# Surrogate-model predictions for real and hypothetical materials

La2Pd4CuAs3 in P-4m2 | ML-r²SCAN | DOS at EF 0.409 per eV per atom